Estimates, from a fitted model

ML-estimated characteristic Debye temperature [kelvins]
NdAg2Y2Se2C4 | 268
YRuAl3 | 413
TaZr | 164
Sr9MgSn2PtO8 | 322
SSn3 | 185
Ta2SnC | 297
ZnNiS2 | 317
ZrTe2.7Se0.3 | 189